Estimated by a model fitted to DFT

| crystal | method | remark | interfacial work of separation [J m⁻²] |
|---|---|---|---|
| TiCoSb(110) covered by monoclinic Ga2O3(100) | ML-r²SCAN+rVV10 | - | 1.19 |
| Zr(0001) on SiO2(110) (rutile structure) | ML-r²SCAN+rVV10 | this method failed a lab check: a work of adhesion's change between two substrates | 2.32 |